ML estimates for known or invented materials:

Within ML-r2SCAN+rVV10, Be2Al5Si2As9 (C2) is found to have a shear modulus of 51 GPa.
Zr3Mg3CuZnAl (P-6) was studied in ML-r2SCAN, where its shear modulus equals 52 GPa.
Within ML-r2SCAN, GaGe2As (R3m) is found to have a shear modulus of 50 GPa.
B2TeF6 (C2) was studied in ML-r2SCAN+rVV10, where its shear modulus equals 5.4 GPa.